Estimated by a model fitted to DFT

ML-estimated r2SCAN gives interstitial Ge [-2] in ZnS in F-43m (zinc-blende) a migration enthalpy of 1.05 eV.

ML-predicted r2SCAN predicts that P_O bound to a nearest-neighbour O vacancy in the +1 charge state in ZnO (wurtzite) has a rate-limiting migration barrier of 1.8 eV.